Machine-learning estimates, not calculations

| Formula | Method | Remark | Work of separation [J/m²] |
|---|---|---|---|
| CaCd₂Sb₂(101̄1) [P3̄m1]/TiO₂(100) [P4₂/mnm] interface | ML-predicted r²SCAN+rVV10 | - | 0.61 |
| ZrSi₂(021) [Cmcm]/Os(101̄1) [P6₃/mmc] interface | ML-predicted r²SCAN+rVV10 | - | 5.03 |
| ZrS(001) [P4/nmm]/Pd(111) [Fm3̄m] interface | ML-predicted r²SCAN+rVV10 | - | 2.33 |
| P6/mmm VB2(10-12) on Cmce Ba2PdF6(100) | ML-predicted r²SCAN+rVV10 | this method failed a lab check: work of separation | 2.13 |
| Ru(0001) [P6₃/mmc]/LiZnP(110) [F4̄3m] interface | ML-predicted r²SCAN+rVV10 | this method failed a lab check: work of separation | 2.64 |
| HoTe(100) [Fm3̄m]/PbBrF(001) [P4/nmm] interface | ML-predicted r²SCAN+rVV10 | this method failed a lab check: work of separation | 0.65 |
| FeRh(110) [Pm3̄m]/RuAl(111) [Pm3̄m] interface | ML-predicted r²SCAN+rVV10 | - | 4.35 |
| YSb(100) [Fm3̄m]/Ti₃SiC₂(101̄2) [P6₃/mmc] interface | ML-predicted r²SCAN+rVV10 | - | 1.56 |
| PdSi(011) [Pnma]/SnS(100) [Pnma] interface | ML-predicted r²SCAN+rVV10 | this method failed a lab check: work of separation | 0.82 |
| Ta(111) [Im3̄m]/NdMg₂(111) [Fd3̄m] interface | ML-predicted r²SCAN+rVV10 | - | 3.04 |
| MoN(101̄0) [P6₃mc]/IrGe(001) [Pnma] interface | ML-predicted r²SCAN+rVV10 | - | 2.74 |
| Ta₂GaC(0001) [P6₃/mmc]/CoAl(111) [Pm3̄m] interface | ML-predicted r²SCAN+rVV10 | - | 5.31 |
| WSi₂(101) [I4/mmm]/ZnGeN₂(100) [Pna2₁] interface | ML-predicted r²SCAN+rVV10 | this method failed a lab check: work of separation | 2.42 |
| MoSi₂(110) [I4/mmm]/Hf₅Te₄(110) [I4/m] interface | ML-predicted r²SCAN+rVV10 | - | 1.73 |
| CoGe(001) [C2/m]/BN(110) [F4̄3m] interface | ML-predicted r²SCAN+rVV10 | this method failed a lab check: work of separation | 1.73 |
| Ni₃Ge(111) [Pm3̄m]/V₂GaC(0001) [P6₃/mmc] interface | ML-predicted r²SCAN+rVV10 | - | 5.21 |